Surrogate-model predictions

At the surrogate r2SCAN+rVV10 level, a zinc metatitanate (10-14) [R-3]/yttrium disilicate (110) [C2/m] stack shows a work per unit area to separate the interface into two free surfaces of 1.5 J/m².
At the surrogate r2SCAN+rVV10 level, a RbLaS2(0001) [R-3m]/indium nitride (0001)A [P6_3mc] stack shows a work per unit area to separate the interface into two free surfaces of 0.3 J/m².
According to surrogate r2SCAN+rVV10, a manganese phosphorus trisulfide (001) [C2/m]/Ba5Nb4O15(0001) [P-3m1] stack has a work per unit area to separate the interface into two free surfaces of 0.4 J/m².
At the surrogate r2SCAN+rVV10 level, a niobium ditelluride (20-1) [C2/m]/yttrium oxyfluoride (0001) [R-3m] stack (remark: this method failed a lab check: work of separation) shows a work per unit area to separate the interface into two free surfaces of 0.4 J/m².